ML estimates (not calculations):

We ran ML-r²SCAN+rVV10 with HSE06 band edges on Pnma TiB(001) on Pm-3m CsPbF3(100) (remark: this method failed a lab check) and found that its φBn is 1.19 eV. When the (10-1) face of Cs₃NbCuReMoO₁₁ [P-1] (from the bulk band edges) is calculated with ML-r2SCAN, the valence band maximum below the vacuum level is 3.85 eV. We ran ML-HSE06 + spin-orbit coupling on Al0.1875Ga0.8125As0.1875P0.8125/In0.625Al0.375P on Al0.9375Ga0.0625As(001) (remark: this method failed a lab check) and found that its conduction band offset (second layer relative to the first layer) is 0.22 eV. We ran ML-r2SCAN on non-crystalline Fe₅₈B₂₇Zn₁₅ (remark: a learned potential made the glass) and found that its formation energy is 0.03 eV/atom. When AlSb(110) with a LaB₆ overlayer is calculated with ML-r²SCAN with HSE06 band edges (remark: this method failed a lab check), the φBn is 0.98 eV. We ran ML-r2SCAN on BaIrAs [P6₃/mmc] and found that its ħω_p is 4.16 eV. When 1L HfSe₂ in contact with TiC(100) is calculated with ML-r²SCAN+rVV10 with HSE06 band edges (remark: this method failed a lab check), the φBn is 0.24 eV. When amorphous SiO₂/HfO₂ with a mixed-oxide dipole layer (75% B, 25% Ge) is calculated with ML-r2SCAN (remark: a learned potential made the glass; this method failed a lab check; the HfO2 is largely crystalline), the change in threshold voltage is -0.151 V. When SiO₂–La₂O₃–Na₂O glass (84.4 mol% SiO₂, 9.2 mol% La₂O₃, 6.4 mol% Na₂O) is calculated with ML-r²SCAN with HSE06's shift (remark: a learned potential made the glass; this method failed a lab check), the estimated optical band gap (Tauc) is 6.58 eV. We ran ML-r²SCAN+rVV10 on the neutral Fe vacancy (V_Fe) in Fe₃Te₂S [Pm] (Fe-rich) and found that its defect formation enthalpy ΔHf is 0.46 eV. When Hg(OH)Cl [P21/c] (at 300 K) is calculated with ML-r²SCAN+rVV10, the isotopically pure κph is 1.29 W m⁻¹ K⁻¹. When MnAu₂ [Im-3m] is calculated with ML-PBEsol, the room-temperature resistivity is 6.5 μΩ cm.